Within ML-r2SCAN, LiBaYB$_2$O$_6$ (space group R3m, No. 160) is found to have a mean electron effective mass of 0.65 electron masses.
Within ML-HSE06 + SOC, the In$_{0.4375}$Al$_{0.5625}$As$_{0.375}$Sb$_{0.625}$–In$_{0.5625}$Al$_{0.0625}$Ga$_{0.375}$As$_{0.5}$Sb$_{0.5}$ heterointerface grown on GaSb(001) (remark: this method failed a lab check) is found to have an electron barrier from the first layer into the second of -0.61 eV.
amorphous SiBO$_x$N$_y$ (Si:B = 87:13, O:N = 17:83) was studied in ML-r2SCAN+rVV10 (remark: a learned potential made the glass), where its Young's modulus equals 226 GPa.
Within ML-HSE06 on a learned potential's paths, Te migration by the vacancy mechanism in Sr3MoTe5 (space group Pma2) (charge: 2, path: the easiest) is found to have a migration barrier of 0.79 eV.
Within ML-r2SCAN, Al$_2$Na$_2$B$_2$SbAsO$_{12}$ (space group Pmn2$_1$, No. 31) is found to have a hole mass of 9.4 m_e.
Within ML-r2SCAN, the (100) face of Zn$_2$YAsN (space group Cmcm, No. 63) is found to have a surface energy of 0.78 J/m².
Sr3Li6Be2Si3O14 (space group I-42m) was studied in ML-HSE06, where its electronic permittivity equals 2.79.
Within ML-r2SCAN, YPd3Bi2 (space group R-3m) is found to have a bulk modulus of 99 GPa.
Y$_2$Cu$_3$P$_4$Pt$_3$ (space group P$\bar{3}$m1, No. 164) was studied in ML-r2SCAN+rVV10, where its estimated band gap equals 0.00 eV.
Within ML-r2SCAN+rVV10, BiY$_2$O (space group R$\bar{3}$m, No. 166) is found to have a plasma frequency of 3.66 eV.
S vacancy in SnS2 (space group I-42d) was studied in ML-DD-RSH-CAM (remark: further charges may be stable), where its transition level above valence band (0/-1) equals 2.85 eV.
Ni$_3$CuAu$_2$La$_2$ (space group Cm, No. 8) was studied in ML-r2SCAN, where its plasma frequency equals 3.12 eV.
Within ML-PBEsol, MoZn$_2$V$_{12}$ScP (space group P$\bar{4}$m2, No. 115) is found to have a shear modulus of 50 GPa.
Al$_6$Nb$_2$Ti (space group C2/m, No. 12) was studied in ML-vdW-DF3-opt2, where its estimated band gap equals 0.00 eV.
the Rh(100)/PdSe$_2$ monolayer junction was studied in ML-r2SCAN+rVV10 with HSE06 band edges (remark: this method failed a lab check), where its electron barrier equals 0.97 eV.
The (110) surface of BiInTeO6 (space group P312) (from the bulk band edges) was studied in ML-r2SCAN, where its ionization potential equals 6.55 eV.